Ga2 In1 Sb3 (space group Cc), substitutional C impurity at the Sb site (C_Sb)
functional: ML-HSE
remark: further charges may be stable
acceptor level (0/−1) above E_v: 0.02 eV

Al1 Mg1 N1 O1 (space group Pca21), 300 K
functional: ML-r²SCAN
monoisotopic lattice thermal conductivity: 68 W/mK